At the ML-DFT-r2SCAN level, Hf4MgRu5 (P4/mmm) shows a log moment slope with log volume of 5.0.

According to ML-r²SCAN + spin-orbit coupling, NaLi3Fe3BiO8 (P-1) has a r2SCAN gap with the coupling of 1.3 eV.